Neither calculated nor measured, every value below is a machine-learned model's estimate of what the named method would find. Some random noise has been added.

The predicted interfacial work of separation for the Cu(111)/X1 oxyorthosilicate-type La2SiO5(100) boundary decorated with 7.6 atoms of C per square nanometre (remark: not checked against measurements), using ML-predicted r2SCAN, is 0.3 J/m².
Within the ML-predicted HSE06 approximation, the binding energy (cost of moving the two defects far apart, all species neutral) for the nearest-neighbour configuration of a substitutional C atom and the Ni_Si substitutional defect in Si (Fd-3m) takes the value 0.2 eV.
In this work, the relaxed interfacial work of separation for the TiN(001)/FeSi-type CoSi(001) interface after the addition of Cl at 3.9 atoms per nm² (remark: not checked against measurements) at the ML-predicted r2SCAN level is about 0.4 J/m2.
The ML-predicted HSE06 value of the defect-pair binding energy (all species neutral, positive for attraction) for a single Co interstitial paired with a vacant lattice site at nearest-neighbour distance in silicon is 3.7 eV.
